Predictions of a model fitted to DFT for known or invented materials (not simulated directly)

| formula | symmetry | system | method | result |
|---|---|---|---|---|
| BaTi<sub>4</sub>Al<sub>4</sub>Zn<sub>2</sub>O<sub>17</sub> | Cmcm, orthorhombic | - | ML-r2SCAN | hole effective mass m<sub>h</sub>* 4 m0 |
| Be<sub>4</sub>Zn<sub>4</sub>Si<sub>3</sub>Ag<sub>6</sub>S<sub>17</sub> | C2/m, monoclinic | - | ML-HSE06 with spin-orbit coupling where it matters, averaged at 300 K, over all directions | HSE06 mean hole effective mass m<sub>h</sub>* 1.3 m0 |
| Ba<sub>2</sub>PuTeO<sub>6</sub> | C2/m, monoclinic | - | ML-r²SCAN+U | hole effective mass m<sub>h</sub>* 1.6 m0 |
| TiBrCl | Pmn21 | - | ML-r²SCAN+U+rVV10 | hole effective mass m<sub>h</sub>* 12 m0 |
| Sn(OZrN)<sub>2</sub> | P-1, triclinic | - | ML-r²SCAN+rVV10 | hole effective mass m<sub>h</sub>* 0.7 m0 |
| Ca<sub>3</sub>Rh<sub>2</sub>H<sub>12</sub> | P-3m1, trigonal | - | ML-r2SCAN | hole effective mass m<sub>h</sub>* 1.6 m0 |
| Rb<sub>4</sub>ZnBi<sub>2</sub> | R-3m, rhombohedral | - | ML-r²SCAN+rVV10 | hole effective mass m<sub>h</sub>* 2.6 m0 |
| H<sub>17</sub>C<sub>16</sub> | C2/c, monoclinic | - | ML-r2SCAN | hole effective mass m<sub>h</sub>* 6 m0 |
| LiCaCoF<sub>6</sub> | P2<sub>1</sub>/c, monoclinic | - | ML-r²SCAN+U | hole effective mass m<sub>h</sub>* 31 m0 |
| Na<sub>3</sub>Ca<sub>3</sub>GaP<sub>4</sub> | P6<sub>3</sub>mc, hexagonal | - | ML-r2SCAN | hole effective mass m<sub>h</sub>* 0.6 m0 |
| K<sub>8</sub>Na<sub>4</sub>Au<sub>3</sub>I<sub>6</sub>Cl<sub>2</sub>F | P4/nmm, tetragonal | - | ML-r²SCAN+rVV10 | hole effective mass m<sub>h</sub>* 0.9 m0 |
| Rb3AlSe3 | C2/m | - | ML-r²SCAN+rVV10 | hole effective mass m<sub>h</sub>* 5 m0 |
| CaMn(BO3)2 | R-3c | - | ML-r2SCAN | hole effective mass m<sub>h</sub>* 3 m0 |
| Rb2MgPd2O6 | C2/m | - | ML-r2SCAN | hole effective mass m<sub>h</sub>* 4 m0 |
| ordered Ca<sub>6</sub>Bi<sub>2</sub>Te<sub>4.5</sub>Se<sub>1.5</sub>S<sub>3</sub> | P-1, triclinic | - | ML-r²SCAN+rVV10 | hole effective mass m<sub>h</sub>* 0.6 m0 |
| ordered Be<sub>2</sub>Zn<sub>0.5</sub>Cd<sub>0.5</sub>Te<sub>3</sub> | P-43m, cubic | - | ML-r2SCAN | hole effective mass m<sub>h</sub>* 0.5 m0 |
| RbY(SiO3)2 | C2/c | - | ML-r2SCAN | hole effective mass m<sub>h</sub>* 5 m0 |
| ScIn4Mo2P6N17 | P-4 | - | ML-r2SCAN | hole effective mass m<sub>h</sub>* 3 m0 |
| Cr<sub>2</sub>(SeO<sub>3</sub>)(SeO<sub>4</sub>)(TeO<sub>3</sub>) | P2<sub>1</sub>/c, monoclinic | - | ML-r2SCAN | hole effective mass m<sub>h</sub>* 11 m0 |
| CrIn<sub>2</sub>Mo<sub>3</sub>F<sub>17</sub> | C2, monoclinic | - | ML-r²SCAN+U | hole effective mass m<sub>h</sub>* 7 m0 |
| Pb<sub>2</sub>MnZrO<sub>6</sub> | Fm-3m, cubic | - | ML-r²SCAN+U | hole effective mass m<sub>h</sub>* 1.1 m0 |
| Na2CuMnF8 | C2/m | - | ML-r²SCAN+U | hole effective mass m<sub>h</sub>* 13 m0 |
| CsSnB3O7 | Pna21 | - | ML-r2SCAN | hole effective mass m<sub>h</sub>* 11 m0 |
| ScGa2AlO6 | Pna21 | - | ML-r2SCAN | hole effective mass m<sub>h</sub>* 7 m0 |
| Mg(OH)Br | P3m1, trigonal | - | ML-r2SCAN | hole effective mass m<sub>h</sub>* 1.8 m0 |
| LiAgRhF<sub>5</sub> | C2/c, monoclinic | - | ML-r2SCAN | hole effective mass m<sub>h</sub>* 6 m0 |
| UAg2LiS4 | P2/m | - | ML-r2SCAN | hole effective mass m<sub>h</sub>* 0.7 m0 |
| GeSb4Se7 | P-1 | - | ML-r²SCAN+rVV10 | hole effective mass m<sub>h</sub>* 0.7 m0 |
| Cs3AcF6 | P21/c | - | ML-r2SCAN | hole effective mass m<sub>h</sub>* 8 m0 |
| Ba<sub>3</sub>As<sub>2</sub>O<sub>6</sub> | P-1, triclinic | - | ML-r2SCAN | hole effective mass m<sub>h</sub>* 7 m0 |
| Ba<sub>3</sub>Na<sub>2</sub>Ag<sub>4</sub>Sn<sub>6</sub>Cl<sub>24</sub> | Pnnm, orthorhombic | carriers: holes | ML-HSE06 with spin-orbit coupling where it matters, averaged at 300 K, over all directions | HSE06 mean hole effective mass m<sub>h</sub>* 2.0 m0 |
| Li<sub>2</sub>BaSiO<sub>4</sub> | P6<sub>3</sub>cm, hexagonal | - | ML-r2SCAN | hole effective mass m<sub>h</sub>* 3.1 m0 |